Approximate values from a learned model for materials that may not exist (not simulated directly)

[ML-DFT (r2SCAN)] Pd3Au4Al (I4/mmm), neutral Pd vacancy, Pd-rich: energy of formation = 0.95 eV
[ML-DFT (r2SCAN)] Mn₂Pd₄IrSb (R3̄m, No. 166), neutral Ir monovacancy (VIr), Ir-rich: energy of formation = 0.34 eV
[ML-r²SCAN+rVV10] SnSe (Pnma, No. 62), neutral Se monovacancy (VSe), Se-rich: energy of formation = 2.41 eV
[ML-r²SCAN+rVV10] ZnPt₂S₃ (R3̄m, No. 166), neutral S monovacancy (VS), S-rich: energy of formation = 2.79 eV
[ML-DFT (r2SCAN)] Sr₅Cr₃O₁₂ (P6̄2m, No. 189), neutral O monovacancy (VO), O-rich: energy of formation = 2.99 eV
[ML-r²SCAN+rVV10] Ba₆Pt₂P (C2/m, No. 12), neutral Ba monovacancy (VBa), Ba-rich: energy of formation = 1.85 eV
[ML-DFT (r2SCAN)] Pt2Ga3 (P-3m1), neutral Pt vacancy, Pt-rich: energy of formation = 1.37 eV
[ML-r²SCAN+rVV10] LaPdCu₂ (Cmcm, No. 63), neutral Cu monovacancy (VCu), Cu-rich: energy of formation = 0.56 eV
[ML-DFT (r2SCAN)] Ti₁₀Al₂Ga₄Co (P3m1, No. 156), neutral Ga monovacancy (VGa), Ga-rich: energy of formation = 2.93 eV
[ML-DFT (r2SCAN)] Er₈Sc₃InTeSe₃ (P4mm, No. 99), neutral In monovacancy (VIn), In-rich: energy of formation = 2.83 eV
[ML-DFT (r2SCAN)] PaNiAl₄Ge₂ (R3̄m, No. 166), neutral Al monovacancy (VAl), Al-rich: energy of formation = 2.13 eV
[ML-DFT (r2SCAN)] Ag₈Bi₇CrF₃₂ (C2/m, No. 12), neutral Ag monovacancy (VAg), Ag-rich: energy of formation = 0.54 eV